Formula & Space group & System & Method & Energy cost of swapping two nearby atoms [eV] \\
\hline
orthorhombic Ca$_2$Pd$_7$ & #63 & Pd–Ca antisite pair, charge: 0 & ML-r2SCAN & 1.9 \\